Estimated by a model fitted to DFT

## rhombohedral ZnPdF₆(0001) on rhombohedral RbHoSe₂(101̄4)
ML-predicted r2SCAN+rVV10 results
W_sep: 1.38 J m-2

## Pm-3n V3Sn(100) on Pm-3m YbPd(110)
ML-predicted r2SCAN+rVV10 results
W_sep: 2.58 J m-2

## Cmcm NiB(110) on P21/m TaSe3(001)
ML-predicted r2SCAN+rVV10 results
W_sep: 1.38 J m-2

## orthorhombic FeAl₆(100) on C11b TaNi₂(001)
ML-predicted r2SCAN+rVV10 results
W_sep: 4.2 J m-2

## tetragonal ZnSnP₂(101) on cubic Ge(110)
ML-predicted r2SCAN+rVV10 results
W_sep: 1.52 J m-2

## monoclinic TaTe₂(201̄) on monoclinic Ni₃Sn₄(100)
ML-predicted r2SCAN+rVV10 results
W_sep: 1.41 J m-2

## orthorhombic Pt₃Ge₂(001) on cubic Cs₂PbCl₆(111)
ML-predicted r2SCAN+rVV10 results
remark: this method failed a lab check: work of separation
W_sep: 0.69 J m-2

## Fm-3m Ag(110) on R32 Ni3S2(10-11)
ML-predicted r2SCAN+rVV10 results
W_sep: 1.44 J m-2

## P63/mmc Ti2GaC(0001) on Pm-3m Ti3AlN(110)
ML-predicted r2SCAN+rVV10 results
W_sep: 3.8 J m-2

## tetragonal LaCuOS(101) on rhombohedral AlF₃(0001)
ML-predicted r2SCAN+rVV10 results
W_sep: 1.23 J m-2

## cubic RuAl(111) on trigonal Sb₂Te(0001)
ML-predicted r2SCAN+rVV10 results
W_sep: 3.47 J m-2

## Bi(0001) deposited on WO₂(100)
ML-predicted r2SCAN+rVV10 results
remark: this method has passed no lab check, and failed one on pairs that react
W_sep: 0.67 J m-2

## bct In(101) on hexagonal Hf(101̄1)
ML-predicted r2SCAN+rVV10 results
W_sep: 2.89 J m-2

## hexagonal Zn(0001) on hexagonal Mg(0001)
ML-predicted r2SCAN+rVV10 results
W_sep: 1.24 J m-2

## orthorhombic Ba₃P₄(110) on cubic InAs(100)
ML-predicted r2SCAN+rVV10 results
W_sep: 0.99 J m-2

## CrB-type NiB(010) on cubic Nb₃Ge(110)
ML-predicted r2SCAN+rVV10 results
W_sep: 3.71 J m-2

## Pt(001) deposited on Ga-terminated Ti₂GaC(0001)
ML-predicted r2SCAN+rVV10 results
remark: this method has passed no lab check, and failed one on pairs that react
W_sep: 4.88 J m-2

## Pm-3m LaB6(111) on Pnnm Ti2Se(010)
ML-predicted r2SCAN+rVV10 results
W_sep: 2.11 J m-2

## cubic NiAl(111) on orthorhombic InS(010)
ML-predicted r2SCAN+rVV10 results
remark: this method failed a lab check: work of separation
W_sep: 2.06 J m-2

## TiAl(101) deposited on B-terminated W₂B(001)
ML-predicted r2SCAN+rVV10 results
remark: this method has passed no lab check, and failed one on pairs that react
W_sep: 4.37 J m-2

## tetragonal BiOCl(001) on cubic CsH(100)
ML-predicted r2SCAN+rVV10 results
W_sep: 0.26 J m-2

## hexagonal ScB₂(0001) on body-centered cubic Li(110)
ML-predicted r2SCAN+rVV10 results
W_sep: 4.05 J m-2

## body-centered cubic Nb(110) on tetragonal Zr₂Ni(211)
ML-predicted r2SCAN+rVV10 results
W_sep: 4.01 J m-2

## tetragonal YSi₂(101) on rhombohedral BaTiO₃(112̄0)
ML-predicted r2SCAN+rVV10 results
remark: this method failed a lab check: work of separation
W_sep: 1.18 J m-2

## Fm-3m RbBr(110) on P4/mbm RbAlF4(001)
ML-predicted r2SCAN+rVV10 results
W_sep: 0.22 J m-2

## body-centered cubic Nb(100) on rhombohedral Al₂O₃(0001)
ML-predicted r2SCAN+rVV10 results
remark: this method failed a lab check: work of separation
W_sep: 2.31 J m-2

## I4/mmm WSi2(110) on R-3m Al4C3(0001)
ML-predicted r2SCAN+rVV10 results
remark: this method failed a lab check: work of separation
W_sep: 1.49 J m-2

## cubic HfW₂(100) on triclinic HfZrO₄(001) [baddeleyite (001)]
ML-predicted r2SCAN+rVV10 results
remark: this method failed a lab check: work of separation
W_sep: 3 J m-2

## tetragonal V₈N(100) on cubic LiZn(100)
ML-predicted r2SCAN+rVV10 results
W_sep: 2.67 J m-2

## L12 TmIn₃(110) on orthorhombic TaNi₃(010)
ML-predicted r2SCAN+rVV10 results
W_sep: 3.57 J m-2

## cubic TbHg(100) on orthorhombic perovskite SrRuO₃(010)
ML-predicted r2SCAN+rVV10 results
W_sep: 5.06 J m-2

## monoclinic ZrTe₃(001) on orthorhombic MoO₃(100)
ML-predicted r2SCAN+rVV10 results
remark: this method failed a lab check: work of separation
W_sep: 0.3 J m-2